Calculated results with some random noise added

With approximate HSE06, we obtain for the In$_{Ge}$-V$_{Ge}$ complex in diamond-cubic Ge a double acceptor level (−/2−) below E$_c$ of 0.56 eV.
With approximate HSE06, we obtain for P on C's site next to vanadium (V, which isn't a vacancy) on Si's site in 4H-SiC (space group P63mc) a double donor level (2+/+) below E$_c$ of 2.46 eV.
Calculations on the Sr$_{Hf}$-W$_{Hf}$ complex in ordered Hf$_{0.5}$Zr$_{0.5}$O$_2$ (space group Pc) (long-range-ordered alloy) with approximate HSE06 (remark: some electrons of Sr_Hf–W_Hf(-5) may be the host's own; Sr_Hf–W_Hf(-5) may not be converged; some electrons of Sr_Hf–W_Hf(-6) may be the host's own; Sr_Hf–W_Hf(-6) may not be converged) yield a transition level (5−/6−) below E$_c$ of -0.06 eV.
Calculations on the Li$_{Ga}$-F$_{i}$ complex in wurtzite GaN with approximate HSE06 (remark: Li_Ga–F_i can rearrange into a lower defect) yield a triple acceptor level (2−/3−) below E$_c$ of 0.86 eV.
Calculations on Al on Si's site next to interstitial Fe in diamond cubic Si (space group Fd-3m) with approximate HSE06 (remark: at or just beyond a band edge in HSE06) yield an acceptor level (0/−) below E$_c$ of 0.04 eV.
Calculations on N on O's site next to W on In's site in bixbyite In2O3 (space group Ia-3) with approximate HSE06 yield a transition level (4+/2+) below E$_c$ of 2.64 eV.
With approximate HSE06, we obtain for the Cl$_{O}$-Ta$_{Zr}$ complex in monoclinic O$_2$Zr (space group P2$_1$/c) a donor level (+/0) below E$_c$ of 1.02 eV.
Calculations on the F$_{O}$-Hf$_{Al}$ complex in theta-Al$_2$O$_3$ with approximate HSE06 yield a double acceptor level (−/2−) below E$_c$ of 0.21 eV.
With approximate HSE06, we obtain for the Cl$_{O}$-Na$_{Cu}$ complex in Cu$_2$O (space group Pn$\bar{3}$m) (remark: Cl_O–Na_Cu(-1) has rearranged away from the named sites) a transition level (+/−) below E$_c$ of 0.28 eV.
Calculations on the O$_{N}$-V$_{N}$ complex in beta-N$_4$Si$_3$ (space group P6$_3$/m) with approximate HSE06 yield a transition level (2+/0) below E$_c$ of 3.61 eV.
With approximate HSE06, we obtain for the Ga$_{Ge}$-Si$_{Ge}$ complex in rutile GeO$_2$ (space group P4$_2$/mnm) an acceptor level (0/−) below E$_c$ of 3.46 eV.
With approximate HSE06, we obtain for the Mg$_{Ga}$-V$_{Ga}$ complex in zincblende GaP (remark: Mg_Ga–v_Ga can rearrange into a lower defect) a transition level (3−/4−) below E$_c$ of 0.52 eV.